Estimates, from a fitted model

ML-estimated elastic constant C11 [GPa]:
Ag₀.₈₅Au₀.₁₅ intermetallic, 140
zirconium hafnium carbide Zr₀.₆Hf₀.₄C₀.₉₈₂, 470
samarium cobalt aluminum germanide Sm₂CoAl₄Ge₂, 170
Ru2Si2Ta, 370
HoAsSe4, 71
magnesium zinc telluride Mg₀.₄Zn₀.₆Te, 65
ZrNi₇ intermetallic, 260
Nb0.34Mo0.66, 350